Approximate values from a learned model for real and hypothetical materials (not first-principles results).

1. HgMgFr3Cl2F5 (P21212): ML-r2SCAN+rVV10 mean electron effective mass 0.67 electron masses
2. CaFeBa2S4 (P2/m): ML-r2SCAN+rVV10 mean electron effective mass 2.39 electron masses
3. CoYCsSe3 (Cmcm): ML-r2SCAN+rVV10 mean electron effective mass 3.3 electron masses
4. RbMnCr2O8 (P-1): ML-r2SCAN+U mean electron effective mass 10.0 electron masses
5. Cd4In7GaSi4As16 (Pm): ML-r2SCAN+rVV10 mean electron effective mass 0.065 electron masses
6. Zn3Na4Fr2Br12 (P21/m): ML-r2SCAN+rVV10 mean electron effective mass 0.37 electron masses
7. CrTl3Se3 (P21/m): ML-r2SCAN+rVV10 mean electron effective mass 0.42 electron masses
8. InZn2AgSe4 (I-42m): ML-r2SCAN, without spin-orbit coupling, over all directions mean electron effective mass 0.107 electron masses